Calculated results with some random noise added

monoclinic Ga2O3, carbon substituting for oxygen next to interstitial gallium | approximate HSE06 (remark: C_O–Ga_i(+7) may not be converged) | complex binding energy, C_O(+4) + Ga_i(+3) → C_O–Ga_i(+7): -2.59 eV
ZrSiO4 (I41/amd), 1NN complex of a single O vacancy with La at a site normally held by Zr | approximate HSE06 | binding energy (positive if they attract) (Fermi level at the host's own trapped electron's level): -0.17 eV
HfZrO4 (Pc), O vacancy beside La in place of one Zr atom, an ordered alloy | approximate HSE06 | 0/-1 level, VBM-referenced: 4.55 eV
alpha-quartz SiO2 (P3221), substitutional Zr on the Si site in the first coordination shell of the B-on-Si substitution | approximate HSE06 | binding energy (positive if they attract) (B_Si(-1) + Zr_Si(0) → B_Si–Zr_Si(-1)): 0.38 eV
anatase TiO2, interstitially diffusing Ar in charge state 0 | approximate r2SCAN | migration barrier (in all three dimensions): 0.8 eV
quartz-type GeO2, diffusing F interstitials carrying total charge -1 | approximate HSE06 | migration enthalpy (along [0 0 1]): 0.53 eV
wurtzite AlN, 1NN complex of Ge on the Al sublattice with the C_N substitutional defect | approximate HSE06 | association energy for C_N(-1) + Ge_Al(-1) → C_N–Ge_Al(-2): 0.34 eV
m-ZrO2, Cl on O's site next to a vacancy of Zr | approximate HSE06 (remark: Cl_O–v_Zr can rearrange into a lower defect; v_Zr can rearrange into a lower defect) | binding energy evaluated at the conduction band's bottom: 2.64 eV